Estimated by a model fitted to DFT

Q: What does estimated HSE06 give for a single N atom replacing O in the first coordination shell of an extra C atom between lattice sites in alpha-quartz SiO2?
A: The neutral-state association energy is 3.19 eV.

Q: What does ML-predicted HSE06 give for a Cr atom at an interstitial site beside Li on the Ga site in zinc-blende GaAs?
A: The binding energy when E_F lies at the conduction band's bottom is 0.73 eV.

Task: estimate the ML-estimated HSE06 result for C on Al's site next to Ca on Al's site in wurtzite AlN.
Answer: energy lowering upon pairing, C_Al(-3) + Ca_Al(-1) → C_Al–Ca_Al(-4) -0.57 eV

Q: What does surrogate HSE06 give for Cu substituting for Al as a nearest neighbour of one Sr atom in place of a host Al atom in alpha-Al2O3 (R-3c)?
A: The binding energy (positive if they attract) (between neutral defects) is 1.13 eV.

Task: estimate the ML-HSE06 result for Fe occupying one Ti site immediately neighbouring a single Zr atom replacing Ti in anatase TiO2 (I41/amd).
Answer: complex binding energy with E_F at the conduction band's bottom 0.02 eV

Q: What does surrogate HSE06 give for one Re atom in place of a host Zr atom as a nearest neighbour of the As-on-Hf substitution in Hf0.5Zr0.5O2 in hafnia's polar orthorhombic form, with Hf and Zr in alternate (001) planes?
A: The pair binding energy at total charge -4 is 0.14 eV.

Q: What does ML-HSE06 give for interstitial Cu paired with one Cl atom in an interstitial position at nearest-neighbour distance in diamond cubic Si?
A: The binding energy (positive if they attract) (Cl_i(+1) + Cu_i(0) → Cl_i–Cu_i(+1)) is 0.51 eV.

Task: estimate the estimated HSE06 result for the Lu_Zn-N_O pair in wurtzite ZnO (P63mc).
Answer: binding energy for Lu_Zn(+1) + N_O(0) → Lu_Zn–N_O(+1) 0.1 eV

Task: estimate the ML-estimated HSE06 result for Re on the Zr sublattice next to La on the Zr sublattice in monoclinic ZrO2.
Answer: defect-pair binding energy for La_Zr(-1) + Re_Zr(-2) → La_Zr–Re_Zr(-3) -0.08 eV

Q: What does surrogate HSE06 give for a vacancy on the N sublattice directly beside Si substituting for Ga in wurtzite GaN (P63mc)?
A: The binding energy in the neutral charge state is 0.3 eV.

Task: estimate the surrogate HSE06 result for a complex of a Hf_i interstitial and an extra, interstitial Li atom in monoclinic HfO2.
Answer: pair binding energy (Hf_i(+1) + Li_i(+1) → Hf_i–Li_i(+2)) 0.06 eV

Task: estimate the ML-HSE06 result for the Sb_Si-Sb_Si pair in 4H-SiC.
Answer: reaction energy gain for Sb_Si(+1) + Sb_Si(+1) → Sb_Si–Sb_Si(+2) -0.54 eV

Task: estimate the ML-estimated HSE06 result for a Cu_i interstitial next to interstitial O in molybdenite (MoS2) (P63/mmc).
Answer: binding energy associated with Cu_i(0) + O_i(0) → Cu_i–O_i(0) 0.14 eV

Task: estimate the ML-predicted HSE06 result for one Si atom in place of a host Ge atom and one Be atom in an interstitial position on neighbouring sites in germanium.
Answer: binding energy with the Fermi level at the valence band's top -0.03 eV

Q: What does ML-predicted HSE06 hybrid DFT give for a pair made of a copper interstitial and a vanadium interstitial in cubic yttrium oxide (No. 206)?
A: The binding energy (positive if they attract) (between neutral defects) is 0.86 eV.

Q: What does ML-HSE06 give for a nearest-neighbor pair of a H interstitial and a Fe atom occupying a B site in bulk hexagonal BN?
A: The pair binding energy (Fe_B(0) + H_i(+1) → Fe_B–H_i(+1)) is 1.03 eV.

Task: estimate the ML-predicted HSE06 result for In at a Zn site paired with an extra, interstitial O atom in sphalerite (ZnS).
Answer: stabilization energy of the pair in In_Zn(+1) + O_i(0) → In_Zn–O_i(+1) 0.11 eV

Q: What does estimated HSE06 give for Br on O's site next to Ni on La's site in rhombohedral LaAlO3?
A: The binding energy (positive if they attract) (Fermi level at mid-gap) is 1.12 eV.

Q: What does ML-HSE06 give for a complex of Te substituting for As and the Na interstitial at nearest-neighbour separation in In0.5Ga0.5As, with In and Ga in alternate (001) planes (the real alloy is mostly random)?
A: The reaction energy gain for Te_As(+1) + Na_i(+1) → Te_As–Na_i(+2) is -0.34 eV.

Q: What does ML-HSE06 give for the Sn_Ga-Cl_i pair in zinc-blende GaP?
A: The binding energy (positive if they attract) (Sn_Ga(+1) + Cl_i(-1) → Sn_Ga–Cl_i(0)) is 0.5 eV.

Q: What does ML-predicted HSE06 give for a complex of As on the O site and a vacant Ga site in β-Ga2O3?
A: The binding energy of the complex formed via As_O(+3) + v_Ga(+1) → As_O–v_Ga(+4) is 7.99 eV.

Q: What does ML-estimated HSE06 give for a single In atom replacing Si adjacent to the Li_Si substitutional defect in β-Si3N4?
A: The binding energy, neutral complex from neutral partners is 1.06 eV.

Q: What does ML-estimated HSE06 give for C substituting for O immediately neighbouring one Ga atom in place of a host Mg atom in MgO (Fm-3m)?
A: The Fermi-level-dependent binding energy at the conduction band's bottom is 0.58 eV.

Q: What does ML-estimated HSE06 give for the P-on-O substitution in the first coordination shell of substitutional B on the Be site in wurtzite BeO?
A: The binding energy (positive if they attract) (B_Be(-3) + P_O(-1) → B_Be–P_O(-4)) is 0.4 eV.